README: all listed values are machine-learned estimates of what the stated method would give and should not be cited as calculations or measurements. Some random noise has been added.

The surrogate HSE06 value of the binding energy E$_b$ for neutral defects (isolated defects minus complex) for a defect pair of substitutional nitrogen on the germanium site and substitutional scandium on the silicon site in zinc blende SiGe (atomically ordered alloy) is 2.8 eV.
Density functional theory with surrogate HSE06 puts the pairing energy (isolated defects minus complex) for neutral defects for a complex of a substitutional Hf impurity at the Sn site and a substitutional H impurity at the O site in rutile SnO2 (P42/mnm, tetragonal) at about -0.06 eV.
For the association energy for neutral pair from neutral constituents (positive if bound) of Cl on P's site next to W on Ga's site in zinc-blende GaP (F-43m), surrogate HSE06 yields about 0.3 eV.
The value we adopt for the surrogate HSE06 association energy (energy released on pairing, with all species neutral) of monolayer WSe2 containing one Sc atom adsorbed on the sheet and Pt on the W sublattice as nearest neighbours is about 3.61 eV.
For the Zn(0001)/Al-terminated Ti2AlC(0001) interface after the addition of 12.4 Mn atoms per square nanometre (remark: this method has passed no lab check, and failed one on pairs that react), the surrogate r2SCAN+rVV10 relaxed separation energy per unit area is 3.7 J/m2.
Note on an interstitial W atom bound to a single Te2V defect in diamond-cubic Ge (Fd-3m): capture energy (drop in energy on adding one neutral interstitial to the neutral cluster) with surrogate HSE06 is 2.25 eV.
